Approximate values: calculated results with some random noise added.

Our approximate r2SCAN meta-GGA estimate of the E(impurity at interface) − E(impurity in bulk Si) for H as an interstitial at the interface of GaP on Si(001) (1.69×10¹⁴ per cm²) is about -0.1 eV.
Property: E(impurity at interface) − E(impurity in bulk Si); system: Cl (interstitial) at the boundary between the Si0.75Ge0.25 layer and the underlying Si(001) (1.69 x 10^14 cm^-2) (remark: the alloy is an ordered stand-in); approximate HSE06 hybrid DFT value: 0.0 eV.
For In0.25Ga0.75N on (0001) GaN with P substitution for N at the interface (0.71 x 10^14 cm^-2), we find the approximate r2SCAN meta-GGA shift of the VBO and CBO (In0.25Ga0.75N − GaN) to be 0.0 eV.
The approximate HSE06 hybrid DFT result for the E(impurity at interface) − E(impurity in bulk Si) of indium occupying Ge or Si lattice sites at the interface of Si0.5Ge0.5 on (110)-oriented silicon (1.19 x 10^14 cm^-2) (remark: the alloy is an ordered stand-in) is -0.33 eV.
For a system consisting of H at an interstitial site complexed with H at an interstitial site in α-quartz SiO2 (P3221, No. 154), the approximate HSE06 hybrid DFT E_bind (EF at midgap, positive means attraction) is 1.3 eV.
In the case of Si_i diffusion in β-Ga2O3 (net charge +4) (remark: In r2SCAN a form with the displaced host atom further from the guest, or the host further rearranged, lies up to 0.2 eV below the lowest compact form), the three-dimensional diffusion barrier (upper limit) from approximate r2SCAN meta-GGA is 2.8 eV.
With approximate HSE06 hybrid DFT, the E_bind (neutral defects, positive means attraction) for a substitutional O impurity at the N site complexed with a substitutional Zn impurity at the Al site in wurtzite AlN is 5.38 eV.
The transition level ε(0/2-) measured from the VBM obtained with approximate r2SCAN meta-GGA for a substitutional Ga impurity at the Si site complexed with H at an interstitial site in 4H-SiC is 2.54 eV.
The approximate r2SCAN+rVV10 with HSE06 band edges value of the valence band offset ΔEv (positive if lower in the substrate) for TiO2(112) [I41/amd] with a C(100) [Fd-3m] overlayer is 1.34 eV.
The value we adopt for the approximate r2SCAN meta-GGA GB segregation free energy of K in Ni at 750 K is about -2.14 eV.
The table lists the approximate r2SCAN (VASP, relaxed) n-SBH change for the a-Ti0.50Si0.50/Si contact with Si-site Sn in the film (wide sample #4, site #22, neighbors 8 × Ti, 2 × Si) as -0.09 eV.
Here the metastable transition level ε(2+/+) measured down from the CBM for Mg on Si's site next to S on O's site in alpha-quartz SiO2 (P3221) (remark: Mg_Si–S_O(+1) may not be converged) is given by approximate HSE06 hybrid DFT as about 5.17 eV.
Entry for C on B's site next to a vacancy of B in BN (F-43m): approximate r2SCAN meta-GGA E_bind ((C_B-V_B)^{+} from C_B^{+} + V_B^{0}, positive means attraction) = about 0.05 eV.
Using approximate r2SCAN (VASP, relaxed), we find that the segregation energy relative to the bulk for the a-Ti0.50Si0.50/Si contact with Si-site S in the film (wide sample #9, site #8, neighbors 5 × Ti, 3 × Si) is -2.23 eV.
